Surrogate-model predictions

Formula & Space group & System & Functional & Remark & Result \\
\hline
ordered Hf0.5Zr0.5O2 & Pc & vacancy-iron pair (VO–FeHf), atomically ordered alloy & ML-predicted HSE06 & - & pairing energy for Fe_Hf^2- + V_O^2+ ⇌ (Fe_Hf-V_O)^0 (positive if bound) 1.62 eV \\
Si & - & sodium-manganese pair (Na_i–Mn_Si) & ML-predicted HSE06 & - & pairing energy for Mn_Si^1+ + Na_i^1+ ⇌ (Mn_Si-Na_i)^2+ (positive if bound) -0.03 eV \\
alpha-Al2O3 & - & nitrogen-yttrium pair (N_i–Y_Al) & ML-predicted HSE06 & shallow levels aren't counted & charge-state transition level (1+/2+) referenced to the VBM 1.47 eV \\
β-SiC & - & nitrogen-calcium pair (NC–CaSi) & surrogate HSE06 & shallow levels aren't counted & charge-state transition level (1−/0) referenced to the VBM 0.71 eV \\
monoclinic HfO2 & - & nickel-strontium pair (Ni_i–Sr_Hf) & estimated HSE06 & shallow levels aren't counted & charge-state transition level (1+/2+) referenced to the VBM 0.58 eV \\